Estimated by a model fitted to DFT

When GaP(110) [F4̄3m] with a SrHg(100) [Pm3̄m] overlayer is calculated with ML-predicted r2SCAN+rVV10 (remark: this method failed a lab check: work of separation), the interface separation energy is 1.43 J m⁻².
When Cd(0001) on Ta-ended tungsten carbide-structured TaN(0001) is calculated with ML-predicted r2SCAN+rVV10 (remark: this method has passed no lab check, and failed one on pairs that react), the work of interfacial separation per unit area is 3.07 J m⁻².
When ScAlN₂(110) [Pmc2₁] [wurtzite (10-10)] with an YB₂(112̄0) [P6/mmm] overlayer is calculated with ML-predicted r2SCAN+rVV10 (remark: this method failed a lab check: work of separation), the interface separation energy is 2 J m⁻².
When Fm-3m PbSe(100) on Fm-3m YN(100) is calculated with ML-predicted r2SCAN+rVV10, the interface separation energy is 0.67 J m⁻².
We ran ML-predicted r2SCAN+rVV10 on MoSi₂(001) [I4/mmm] with a TiH₂(101) [I4/mmm] overlayer and found that its interface separation energy is 2.43 J m⁻².
When AlB₂(101̄2) [P6/mmm] with an InTe(110) [Fm3̄m] overlayer is calculated with ML-predicted r2SCAN+rVV10, the interface separation energy is 1.08 J m⁻².
When SrTiN₂(001) [P4/nmm] with a ZnSiAs₂(100) [I4̄2d] overlayer is calculated with ML-predicted r2SCAN+rVV10, the interface separation energy is 0.4 J m⁻².
We ran ML-predicted r2SCAN+rVV10 on Ca₃SiO(110) [Pnma] with a RhSi(111) [P2₁3] overlayer (remark: this method failed a lab check: work of separation) and found that its interface separation energy is 2.48 J m⁻².
When P63/mmc Hf2S(0001) on Fm-3m Co2MnSi(111) is calculated with ML-predicted r2SCAN+rVV10, the interface separation energy is 4.61 J m⁻².
We ran ML-predicted r2SCAN+rVV10 on P42/mnm IrO2(101) on P6/mmm NbB2(11-20) and found that its interface separation energy is 3.57 J m⁻².
We ran ML-predicted r2SCAN+rVV10 on TiC(100) [Fm3̄m] with a ZrNi₃(101̄0) [P6₃/mmc] overlayer and found that its interface separation energy is 3.24 J m⁻².
We ran ML-predicted r2SCAN+rVV10 on BaSe(100) [Fm3̄m] with a Ni₃C(101̄4) [R3̄c] overlayer (remark: this method failed a lab check: work of separation) and found that its interface separation energy is 1.46 J m⁻².
We ran ML-predicted r2SCAN+rVV10 on Rh(100) [Fm3̄m] with a Pd₇Se₂(001) [P2₁/c] overlayer and found that its interface separation energy is 3.36 J m⁻².
When TmMg(110) [Pm3̄m] with an IrSi(011) [Pnma] overlayer is calculated with ML-predicted r2SCAN+rVV10, the interface separation energy is 3.58 J m⁻².
When NbAu₂(101̄0) [P6/mmm] with a BaNbO₃(100) [Pm3̄m] overlayer is calculated with ML-predicted r2SCAN+rVV10, the interface separation energy is 3.26 J m⁻².
When Ni₅Ge₃(100) [C2] with a MoTe₂(001) [P2₁/m] overlayer is calculated with ML-predicted r2SCAN+rVV10, the interface separation energy is 1.21 J m⁻².
When Sr₃SiO(100) [Pnma] with an InP(110) [F4̄3m] overlayer is calculated with ML-predicted r2SCAN+rVV10, the interface separation energy is 1.39 J m⁻².
When HfO₂(010) [Pbca] with a Ti₂GaN(0001) [P6₃/mmc] overlayer is calculated with ML-predicted r2SCAN+rVV10 (remark: this method failed a lab check: work of separation), the interface separation energy is 3.31 J m⁻².
When Ag₂F(011̄1) [P3̄m1] with a RuO₂(110) [P4₂/mnm] overlayer is calculated with ML-predicted r2SCAN+rVV10, the interface separation energy is 1.79 J m⁻².
When BaTiO₃(112̄0) [R3m] with a SiS₂(110) [Ibam] overlayer is calculated with ML-predicted r2SCAN+rVV10, the interface separation energy is 0.33 J m⁻².
When KNO₃(112̄0) [R3m] with a CuGaS₂(110) [I4̄2d] overlayer is calculated with ML-predicted r2SCAN+rVV10, the interface separation energy is 0.35 J m⁻².
When Si₂CN₄(100) [Aea2] with a FeNi₃(110) [Pm3̄m] overlayer is calculated with ML-predicted r2SCAN+rVV10 (remark: this method failed a lab check: work of separation), the interface separation energy is 1.92 J m⁻².
We ran ML-predicted r2SCAN+rVV10 on MgB₉N(0001) [R3̄m] with a SrPd₅(0001) [P6/mmm] overlayer (remark: this method failed a lab check: work of separation) and found that its interface separation energy is 3.93 J m⁻².
We ran ML-predicted r2SCAN+rVV10 on TiN(100) [Fm3̄m] with a LaGa₂(0001) [P6/mmm] overlayer and found that its interface separation energy is 1.6 J m⁻².